Values estimated by a neural network (not first-principles results).

Task: estimate the ML-r²SCAN+U result for Ca2CuO2F2 [I4/mmm, #139].
Answer: E_form -2.9 eV per atom